| crystal | symmetry | case | functional | remark | E_form (E_F at midgap) [eV] |
|---|---|---|---|---|---|
| ZnCu2SiSe2S2 | #5 | Au_{Zn}, optimal growth conditions for forming the defect | ML-r2SCAN with HSE06 band edges | further charges may be stable | 0.29 |